{"compound": "fluorite-type CeO₂(110) with a Pt(111) overlayer", "method": "ML-r2SCAN+rVV10", "remark": "this method failed a lab check", "work of separation [J/m²]": 1.35}
{"compound": "LiHg₂GaSe₄", "space_group": "Pna2₁", "method": "ML-HSE06 hybrid DFT", "electronic permittivity": 6.85}
{"compound": "Ca₂TiO₄", "space_group": "P4₁22", "method": "ML-HSE06 hybrid DFT", "static permittivity": 17.9}
{"compound": "HfSiO₄ with a Bi₃Zr overlayer, interfacial oxygen 7 nm⁻²", "method": "ML-r2SCAN meta-GGA", "remark": "a learned potential made the glass; this method failed a lab check", "effective work function [eV]": 4.74}
{"compound": "Ag₂MgSiTe₄", "space_group": "I4̄2m", "system": "ruthenium-for-tellurium substitution", "method": "an ML model of the study of a defect (r2SCAN+rVV10, against HSE06's band edges)", "remark": "further charges may be stable", "defect's formation energy in mid-gap, under the growth that favours it [eV]": 3.68}
{"compound": "RbTi₂(PO₄)₃", "space_group": "R3̄c", "method": "ML-r2SCAN meta-GGA", "shear modulus [GPa]": 62}
{"compound": "Sr₃P₁₄", "space_group": "P2₁/c", "system": "sulfur-for-phosphorus substitution", "method": "ML-r2SCAN with HSE06 band edges", "remark": "further charges may be stable", "transition level above valence band (0/-1) [eV]": 1.78}
{"compound": "Y₃Mg₃Rh₂Pt", "space_group": "P6̄2m", "method": "ML-r2SCAN meta-GGA", "estimated band gap [eV]": 0.00}